Surrogate-model predictions

crystal  case  functional  remark  charge-state transition level (2−/−) referenced to the VBM [eV]
baddeleyite (ZrO2)  defect pair of a zinc-on-zirconium substitution and a zinc-on-zirconium substitution  ML-HSE06  shallow levels aren't counted  1.43